Estimated by a model fitted to DFT

With estimated DFT (r2SCAN), we obtain for Fe migration by the interstitial mechanism in AlN (P63mc) (wurtzite, charge +1) a migration barrier of 1.27 eV.